Approximate values from a learned model for known or invented materials (not simulated directly)

When NiAl (110)/rhombohedral MoB2-structured MoB2 (10−14) is calculated with ML-r2SCAN+rVV10 (remark: this method failed a lab check), the work of separation is 3.13 J/m².